Estimates for ideal, clean interfaces

{"formula": "Pca21 HfO2(110) on a Pm-3m Sr3BiN(110) substrate", "xc": "surrogate r²SCAN+rVV10", "work of separation [J/m²]": 1.5}
{"formula": "P6/mmm TaB2(0001) on a P63/mmc ZrNi3(0001) substrate", "xc": "surrogate r²SCAN+rVV10", "work of separation [J/m²]": 4.97}
{"formula": "P6322 Ni3N(10-11) on a P-6m2 MoP(10-11) substrate", "xc": "surrogate r²SCAN+rVV10", "work of separation [J/m²]": 4.94}
{"formula": "I4/mmm Pt2Si(101) on P-62m Pt2Ge(10-11)", "xc": "surrogate r²SCAN+rVV10", "work of separation [J/m²]": 2.94}
{"formula": "Y(0001) on NbSi2(0001) (C40 structure)", "xc": "surrogate r²SCAN+rVV10", "remark": "this method has passed no lab check, and failed one on pairs that react", "work of separation [J/m²]": 3.21}
{"formula": "Pm-3m Ni3Si(100) on P-4m2 AlInAs2(100) [zincblende (110)]", "xc": "surrogate r²SCAN+rVV10", "remark": "this method failed a lab check: work of separation", "work of separation [J/m²]": 3.15}
{"formula": "C2/c Ta6S(001) on a Fm-3m Ag(111) substrate", "xc": "surrogate r²SCAN+rVV10", "work of separation [J/m²]": 2.9}
{"formula": "Pnma Ni2Si(100) on a Pnma CsPbBr3(010) substrate", "xc": "surrogate r²SCAN+rVV10", "remark": "this method failed a lab check: work of separation", "work of separation [J/m²]": 1.15}
{"formula": "P4132 Nb3Al2C(100) on P-421m BaS3(100)", "xc": "surrogate r²SCAN+rVV10", "remark": "this method failed a lab check: work of separation", "work of separation [J/m²]": 2.6}
{"formula": "P4/mmm CoPt(101) on a P-421m BaS3(101) substrate", "xc": "surrogate r²SCAN+rVV10", "remark": "this method failed a lab check: work of separation", "work of separation [J/m²]": 1.4}
{"formula": "I4/mmm TaNi2(001) on a Pnma Ca2Si(100) substrate", "xc": "surrogate r²SCAN+rVV10", "remark": "this method failed a lab check: work of separation", "work of separation [J/m²]": 2.42}
{"formula": "Pnma NdGaO3(001) on a R-3m NaHF2(11-20) substrate", "xc": "surrogate r²SCAN+rVV10", "work of separation [J/m²]": 1.15}
{"formula": "Im-3m W(100) on a Fm-3m NaCl(100) substrate", "xc": "surrogate r²SCAN+rVV10", "remark": "this method failed a lab check: work of separation", "work of separation [J/m²]": 0.47}
{"formula": "Pm-3m SmRh(100) on an I4/m Ta4N5(100) substrate", "xc": "surrogate r²SCAN+rVV10", "work of separation [J/m²]": 3.56}
{"formula": "P-3m1 Ag2BaS2(0001) on a Pnma MoO3(100) substrate", "xc": "surrogate r²SCAN+rVV10", "work of separation [J/m²]": 0.39}
{"formula": "I4/mmm Pa(110) on Pnma NiSi(011)", "xc": "surrogate r²SCAN+rVV10", "work of separation [J/m²]": 3.86}
{"formula": "Cmcm Nb2B3(010) on a Cmc21 WP2(010) substrate", "xc": "surrogate r²SCAN+rVV10", "work of separation [J/m²]": 3.46}
{"formula": "Cmc21 SrBi2Ta2O9(100) on Pnma BaCO3(101)", "xc": "surrogate r²SCAN+rVV10", "work of separation [J/m²]": 0.87}
{"formula": "Fm-3m Al(110) on a P4/mmm TiAl(101) substrate", "xc": "surrogate r²SCAN+rVV10", "work of separation [J/m²]": 2.68}
{"formula": "Fm-3m Ni(100) on a Fm-3m CdF2(110) substrate", "xc": "surrogate r²SCAN+rVV10", "remark": "this method failed a lab check: work of separation", "work of separation [J/m²]": 1.33}
{"formula": "Fd-3m LaMg2(111) on a P63/mmc Ho(0001) substrate", "xc": "surrogate r²SCAN+rVV10", "work of separation [J/m²]": 2.09}
{"formula": "P63/mcm Y5Ge3(0001) on a Fm-3m AcH2(111) substrate", "xc": "surrogate r²SCAN+rVV10", "work of separation [J/m²]": 1.45}
{"formula": "C2/c Nb2O5(100) on a Pnna SnWO4(010) substrate", "xc": "surrogate r²SCAN+rVV10", "work of separation [J/m²]": 0.74}
{"formula": "P4/mmm MnAl(201) on a Fm-3m Cs2TeBr6(111) substrate", "xc": "surrogate r²SCAN+rVV10", "remark": "this method failed a lab check: work of separation", "work of separation [J/m²]": 0.88}
{"formula": "Cmcm YSi(010) on an Ibam V6Si5(011) substrate", "xc": "surrogate r²SCAN+rVV10", "work of separation [J/m²]": 2.53}
{"formula": "P-3m1 Sc2C(0001) on a Pnma ThSe2(101) substrate", "xc": "surrogate r²SCAN+rVV10", "remark": "this method failed a lab check: work of separation", "work of separation [J/m²]": 1.79}
{"formula": "Fd-3m Bi2Ir2O7(111) on a Fm-3m Rb2O(111) substrate", "xc": "surrogate r²SCAN+rVV10", "remark": "this method failed a lab check: work of separation", "work of separation [J/m²]": 0.81}
{"formula": "C2/c SrSiO3(100) on a F-43m InAs(110) substrate", "xc": "surrogate r²SCAN+rVV10", "work of separation [J/m²]": 0.56}
{"formula": "Pnma Ir2Si(010) on an Immm Nb3B4(001) substrate", "xc": "surrogate r²SCAN+rVV10", "work of separation [J/m²]": 4.98}
{"formula": "CuPd(110)/C49-structured ZrSi2(001)", "xc": "surrogate r²SCAN+rVV10", "remark": "this method has passed no lab check, and failed one on pairs that react", "work of separation [J/m²]": 3.51}
{"formula": "Fm-3m ThN(111) on a Fm-3m PtSn2(110) substrate", "xc": "surrogate r²SCAN+rVV10", "work of separation [J/m²]": 2.67}
{"formula": "I4/mcm Mo2B(001) on P63/mmc Nb2AlC(0001)", "xc": "surrogate r²SCAN+rVV10", "work of separation [J/m²]": 5.29}